These calculated values have been blurred a little, so none is exact

When the Ca-on-Hf substitution paired with the Li interstitial at nearest-neighbour distance in monoclinic HfO2 is calculated with approximate HSE06 (remark: the host may rearrange around Ca_Hf–Li_i(+1)), the location of ε(+1/-1) above the valence band edge is 0.87 eV.